Properties predicted by machine learning for possibly hypothetical materials (not simulated directly):

When S on Sb's site in Zr2Pt2GaSb in I-42d is calculated with ML-r2SCAN with HSE06 band edges (remark: further charges may be stable), the (+1/0) level relative to the valence band maximum is 1.3 eV. When In on the Sn site in Sn₃GeO₈ in Immm is calculated with ML-HSE06 (remark: further charges may be stable), the (+1/0) level relative to the valence band maximum is 0.0 eV. When an Al self-interstitial in InGaAl₂S₄ in I422 is calculated with ML-DD-RSH-CAM (remark: further charges may be stable), the (+1/0) level relative to the valence band maximum is 1.2 eV. When F on the S site in AgGaSiS₄ in I4̄ is calculated with ML-HSE06 (remark: further charges may be stable), the (+1/0) level relative to the valence band maximum is 2.2 eV. We ran ML-HSE06 on Mg on the Cu site in CaYCuTeSe₂ in Cmcm (remark: further charges may be stable) and found that its (+1/0) level relative to the valence band maximum is 1.4 eV. We ran ML-HSE06 on Ag on Cd's site in CdZnTe2 in I-42d (remark: further charges may be stable) and found that its (+1/0) level relative to the valence band maximum is 0.0 eV. When Mn on the Mg site in MgO is calculated with ML-HSE06 (remark: further charges may be stable), the (+1/0) level relative to the valence band maximum is 2.6 eV. We ran ML-r2SCAN+rVV10 with HSE06 band edges on a Na self-interstitial in NaSi₂P₃ in C2/c (remark: further charges may be stable) and found that its (+1/0) level relative to the valence band maximum is 1.6 eV.